Surrogate-model predictions

Q: What does estimated r2SCAN+rVV10 give for Pm-3m VIr3(111) with a P4_2/mnm IrO2(101) overlayer?
A: The ideal work of separation (W_sep) is 3.8 J m⁻².

Q: What does estimated r2SCAN+rVV10 give for La(001) on HfO2(001) (tetragonal zirconia structure) (remark: this method failed a lab check: a work of adhesion's change between two substrates)?
A: The separation work is 1.6 J m⁻².

Q: What does estimated r2SCAN+rVV10 give for Fm-3m Ac(100) on Pm-3m Rb3AuO(110) (remark: this method failed a lab check: work of separation)?
A: The ideal work of separation (W_sep) is 1.6 J m⁻².

Task: estimate the estimated r2SCAN+rVV10 result for I-4 Ni3P(110) with a Pm-3m MgAu(100) overlayer.
Answer: ideal work of separation (W_sep) 2.6 J m⁻²

Task: estimate the estimated r2SCAN+rVV10 result for Pna2_1 ZnGeN2(010) with a Fd-3m YPt2(100) overlayer (remark: this method failed a lab check: work of separation).
Answer: ideal work of separation (W_sep) 2.7 J m⁻²

Task: estimate the estimated r2SCAN+rVV10 result for Fm-3m Ag(111) on P4/mbm Hf3Si2(100).
Answer: ideal work of separation (W_sep) 2.4 J m⁻²

Task: estimate the estimated r2SCAN+rVV10 result for F-43m GaP(100) with a P-3m1 Ni2In3(0001) overlayer (remark: this method failed a lab check: work of separation).
Answer: ideal work of separation (W_sep) 1.6 J m⁻²

Q: What does estimated r2SCAN+rVV10 give for Pnnm PtO2(010) with a P2_13 RhSi(100) overlayer (remark: this method failed a lab check: work of separation)?
A: The ideal work of separation (W_sep) is 2.9 J m⁻².